formula	symmetry	method	result
Ag1 Cl2 Cs1	Cmcm	ML-r²SCAN+rVV10	hole effective mass 1.62 m0
Ag1 F2 O2 P1	C2/c	ML-r2SCAN meta-GGA	average lattice thermal conductivity κ_L at 300 K without isotope scattering (Boltzmann transport equation, r2SCAN) 0.94 W m⁻¹ K⁻¹